Surrogate-model predictions

- α-quartz SiO2, Ag substituting for Si and a single F atom replacing O side by side: ML-estimated HSE06 reaction energy gain for Ag_Si(-2) + F_O(+1) → Ag_Si–F_O(-1) 4.16 eV
- hexagonal GaN, extra F atom between lattice sites immediately neighbouring a single C atom replacing N: surrogate HSE06 (remark: shallow levels aren't counted) +4/+2 level relative to the VBM 0.36 eV
- Sc2O3 (Ia-3), diffusing As interstitials, q = +3, bixbyite: estimated r2SCAN migration barrier 1.98 eV
- 4H-SiC, complex of substitutional Te on the C sublattice and a vacancy on the Si site: ML-estimated HSE06 pair binding energy at total charge -1 5.99 eV
- monoclinic ZrO2 (P21/c), Ba replacing a Zr atom paired with interstitial Cl: ML-estimated HSE06 binding energy (positive if they attract) (Fermi level at the conduction band's bottom) 0.37 eV
- LiTaO3 (R3c), diffusing Pd interstitials in charge state +2, rhombohedral: ML-r2SCAN rate-limiting migration barrier 1.76 eV
- zinc-blende InP (F-43m), O substituting for P in the first coordination shell of Ni at an interstitial site: ML-predicted HSE06 complex binding energy, O_P(0) + Ni_i(0) + e⁻ → O_P–Ni_i(-1) 0.47 eV
- h-BN (P63/mmc), nearest-neighbor pair of a vacant B site and Y replacing a B atom: ML-HSE06 (remark: shallow levels aren't counted) transition level above valence band (-2/-3) 5.1 eV